| formula | space group | case | theory | remark | result |
|---|---|---|---|---|---|
| amorphous Ge28Si32Sb6Te23S11 | - | - | ML-HSE06 | a learned potential made the glass | estimated band gap E_g excluding band-tail states 1.55 eV |
| Mn2Ho3Sb3O14 | R-3m, No. 166 | neutral vacancy on the antimony sublattice, in the antimony-rich limit | ML-r²SCAN+U | - | formation energy E_f 7.03 eV |
| PtV2Mn4N3 | P-42m, No. 111 | neutral vacancy on the platinum sublattice, in the platinum-rich limit | ML-PBEsol | - | formation energy E_f 1.74 eV |
| Hf/BeTe (001) stack | - | - | ML-r2SCAN | - | interfacial energy 0.31 J m⁻² |
| Cd(0001) on CoSi2(110) (fluorite structure) | - | - | ML-r²SCAN+rVV10 | this method failed a lab check | work of separation 1.69 J m⁻² |
| stack with a mixed oxide of lutetium (50%) and ytterbium (50%) between amorphous SiO2 and amorphous HfO2 at a coverage of 3.6×10¹⁴ cations/cm² | - | - | ML-r2SCAN | a learned potential made the glass; this method failed a lab check; the HfO2 is largely crystalline | threshold voltage shift -0.262 V |
| Th2MgBi | R-3m | - | ML-r²SCAN+rVV10 | - | modulus of rigidity (G) 26.8 GPa |
| Ba4Ga5Ge5Ir3Pt3 | I-4, No. 82 | neutral vacancy on the germanium sublattice, in the germanium-rich limit | ML-r2SCAN | - | formation energy E_f 1.83 eV |
| amorphous Fe68Ca12W8B12 alloy (at.%) | - | - | ML-r2SCAN | a learned potential made the glass; the modulus is about 15% above a fully relaxed glass's | Young's modulus (Y) 102 GPa |
| Ir4W3Ta | Pmm2, No. 25 | - | ML-r2SCAN | - | estimated energy band gap 0.00 eV |
| Pt2CaO4 | I41/a, No. 88 | - | ML-r2SCAN | - | formation energy per atom -1.39 eV atom⁻¹ |
| IrO2 (101) contact to B6P (01-12) | - | - | ML-r²SCAN+rVV10 with HSE06 band edges | this method failed a lab check | barrier height Φ_Bn 1.89 eV |
| Al4HgAs4S | R3m, No. 160 | - | ML-r2SCAN | - | electron band mass 0.249 m_e |
| As in Ni at 500 K | - | - | ML-r2SCAN | - | grain-boundary segregation free energy ΔG_seg -0.65 eV |
| Cu12SbP3Se16 | P-43m | - | ML-r2SCAN | - | formation energy per atom -0.19 eV atom⁻¹ |
| interface of β-AlInxGa1−xO3 (x = 0.5) with β-(AlxGa1−x)2O3 (x = 0.25), pseudomorphic on β-Ga2O3(001) | - | - | an ML model of a dielectric-dependent hybrid with spin–orbit coupling | this method failed a lab check | conduction band offset (β-Al0.5Ga1.5O3 relative to β-AlIn0.5Ga0.5O3) 0.24 eV |
| tungsten carbide-structured MoC (10−10)/TiAl (101) interface | - | - | ML-r²SCAN+rVV10 | this method failed a lab check | work of separation 5.03 J m⁻² |
| InLu6LaO12 | P213, No. 198 | - | ML-HSE06 | - | estimated energy band gap 4.80 eV |
| crystalline Mo3Mg/a-ZrO2 gate stack | - | - | ML-r2SCAN | a learned potential made the glass | work of adhesion W_ad for rigid separation 2.74 J m⁻² |
| B5As3Se3 | Pna21, No. 33 | - | ML-HSE06 | - | estimated energy band gap 2.03 eV |
| CdGeMoO6 | P3 | Zn on Cd's site | ML-r²SCAN with HSE06 band edges | further charges may be stable | ε(+/0) − E_v 0.88 eV |
| Ag2ZnSnS4 | I-42m | (001) surface | ML-r²SCAN+rVV10 | - | ionisation energy 5.27 eV |
| Sn | I41/amd, No. 141 | dilute limit of Zn doping | ML-r2SCAN | - | enthalpy of solution from the pure element 0.35 eV |
| In3SeF7 | P3m1, No. 156 | neutral vacancy on the fluorine sublattice, in the fluorine-rich limit | ML-r²SCAN+rVV10 | - | formation energy E_f 4.34 eV |
| LaGe/H-terminated diamond (001) stack | - | - | ML-r²SCAN with HSE06 band edges | this method failed a lab check | barrier height Φ_Bn 3.36 eV |
| Ti3W | P-6m2, No. 187 | neutral vacancy on the titanium sublattice, in the titanium-rich limit | ML-r2SCAN | - | formation energy E_f 2.16 eV |
| Ba4YbTm3Zn8Au4 | Cmmm | - | ML-r2SCAN | - | modulus of rigidity (G) 18.7 GPa |
| a-(Nb2O5)0.248(SiO2)0.454(Ta2O5)0.17(PbO)0.128 | - | - | ML-r²SCAN+rVV10 | a learned potential made the glass | per-atom formation energy -2.85 eV atom⁻¹ |
| amorphous Ti0.7Ta0.3O2.15 on GaN | - | - | ML-r²SCAN with hybrid band edges | a learned potential made the glass; this method failed a lab check | electron tunneling barrier 0.80 eV |
| Ta2O5 | C2/c, No. 15 | titanium replacing tantalum, growth conditions giving the lowest defect formation energy | ML-r²SCAN with HSE06 band edges | further charges may be stable | formation energy ΔE_f with the Fermi level at the center of the bandgap 0.53 eV |
| TiAlN2 (001) [rock salt (100)] contact to GeSb2Te4 (0001) | - | - | ML-r²SCAN+rVV10 with HSE06 band edges | this method failed a lab check | barrier height Φ_Bn -0.28 eV |
| a-Ge75Ta25 | - | - | ML-r²SCAN+D3 | a learned potential made the glass | ΔE_form -0.70 eV atom⁻¹ |